Estimates, from a fitted model

# ML-estimated Debye θ [kelvin]; ML-estimated thermal conductivity [W/mK]; ML-estimated bulk modulus [GPa]; ML-estimated heat of formation [eV/atom]
Ce3Al4Pt3 | 230, 6.7, 97, -1.03
AgSnPd2 | 225, 53, 134, -0.45
Ca0.77Ru0.23 | 219, 31, 26.4, -0.08
Cs4K2CuSi2Se8 | 145, 0.43, 17.0, -1.16
Bi0.48Sb0.52 | 155, 11, 37.2, -0.03
MgSnAs2 | 265, 5.6, 54, -0.37
CMo3Sn2 | 333, 18, 172, -0.06
Ca0.25Ba0.75Co1.86As2 | 297, 13, 68, -0.63
Zr3Br7 (P63/mmc) | 194, 2.3, 25.9, -1.58
ZrBiPt | 206, 5.2, 125, -0.76
Co2Fe2Bi2O9 (No. 55) | 361, 3.2, 90, -1.44
YbNi2B2 (I4/mmm) | 363, 26, 162, -0.50
YbCu4Pd | 288, 61, 123, -0.31
Mg0.7Au0.15Li0.15B1.96Si0.04 | 764, 34, 144, -0.25
Sc3Al13Co4 | 549, 23, 115, -0.52
MnNiS3 | 360, 3.1, 72, -0.63